Estimated by a model fitted to DFT

Formula & Theory & Remark & Work of separation W_sep [J/m2] \\
\hline
Tl(0001)/BaF2(111) (fluorite structure) stack & estimated r2SCAN+rVV10 & this method failed a lab check: a work of adhesion's change between two substrates & 0.36 \\
monoclinic Ta6S(100) on monoclinic ZrS3(001) & estimated r2SCAN+rVV10 & this method failed a lab check: work of separation & 2.59 \\
hexagonal Dy(0001) on hexagonal Ti3AlC2(0001) & estimated r2SCAN+rVV10 & - & 3.14 \\
cubic YPt3(111) on rhombohedral Al4C3(0001) & estimated r2SCAN+rVV10 & this method failed a lab check: work of separation & 1.74 \\
P42/mnm MoO2(001) on Fm-3m Al(111) & estimated r2SCAN+rVV10 & - & 2.08 \\
cubic CsPbF3(110) on cubic Ba2MgWO6(110) & estimated r2SCAN+rVV10 & - & 0.99 \\
orthorhombic YScO3(100) on cubic La2O3(110) & estimated r2SCAN+rVV10 & - & 1.6 \\
cubic LiZn(100) on tetragonal Ni3P(110) & estimated r2SCAN+rVV10 & - & 2.6 \\
hexagonal AgCoO2(10-10) on tetragonal ZnGa2Te4(100) & estimated r2SCAN+rVV10 & - & 0.93 \\
Pm-3m HoTl(110) on R-3c Al2O3(01-12) & estimated r2SCAN+rVV10 & this method failed a lab check: work of separation & 1.45 \\
I-4 Ni3P(100) on P63/mcm Y5Si3(10-10) & estimated r2SCAN+rVV10 & - & 3.68 \\
cubic Si(111) on tetragonal BaCu2O2(100) & estimated r2SCAN+rVV10 & - & 1.45 \\
monoclinic Al2O3(100) on orthorhombic InGaN2(100) [wurtzite (11-20)] & estimated r2SCAN+rVV10 & - & 0.76 \\
tetragonal TaNi2(001) on cubic Lu2Ti2O7(100) & estimated r2SCAN+rVV10 & this method failed a lab check: work of separation & 1.37 \\
W(110) (Im-3m) on tetragonal CrO2(110) & estimated r2SCAN+rVV10 & - & 2.77 \\
Fm-3m PbS(110) on I-42d CuInSe2(103) & estimated r2SCAN+rVV10 & - & 0.54 \\